Neural-network predictions:

| formula | space group | system | functional | surface energy [J/m2] |
|---|---|---|---|---|
| RhTi2Si2 | No. 12 | (100)-oriented surface | ML-DFT-r2SCAN | 2.08 |